Surrogate-model predictions

According to surrogate r2SCAN+rVV10, scheelite-type CaZnF4(101) on a hexagonal WS2(0001) substrate has a work of separation W_sep of 0.29 J/m^2. At the surrogate r2SCAN+rVV10 level, hcp Os(10-11) on an orthorhombic Sr2Sn(100) substrate (remark: this method failed a lab check: work of separation) shows a work of separation W_sep of 2.11 J/m^2. According to surrogate r2SCAN+rVV10, tetragonal HfH2(101) on a monoclinic TaSb2(001) substrate has a work of separation W_sep of 2.49 J/m^2. At the surrogate r2SCAN+rVV10 level, L12 HfIr3(111) on an orthorhombic VB(010) substrate shows a work of separation W_sep of 5.32 J/m^2. At the surrogate r2SCAN+rVV10 level, tetragonal TiAl(101) on a γ′-Cu3Al(001) substrate shows a work of separation W_sep of 3.36 J/m^2. According to surrogate r2SCAN+rVV10, bcc W(110) on a hexagonal Re(10-11) substrate has a work of separation W_sep of 6.31 J/m^2. At the surrogate r2SCAN+rVV10 level, tetragonal ZrSiS(001) on a C15 YNi2(100) substrate shows a work of separation W_sep of 2.13 J/m^2. At the surrogate r2SCAN+rVV10 level, cubic YZn(110) on a cubic Ca(111) substrate shows a work of separation W_sep of 1.46 J/m^2. At the surrogate r2SCAN+rVV10 level, FeB-type ZrGe(001) on an orthorhombic PbBr2(001) substrate (remark: this method failed a lab check: work of separation) shows a work of separation W_sep of 0.73 J/m^2. According to surrogate r2SCAN+rVV10, trigonal SiTe2(0001) on a hexagonal Nb3Se4(10-10) substrate has a work of separation W_sep of 1.27 J/m^2. According to surrogate r2SCAN+rVV10, trigonal GeO2(10-10) on a fluorite CaF2(111) substrate has a work of separation W_sep of 1.3 J/m^2. According to surrogate r2SCAN+rVV10, trigonal Sm2O2S(0001) on a tetragonal TlInTe2(110) substrate has a work of separation W_sep of 0.44 J/m^2.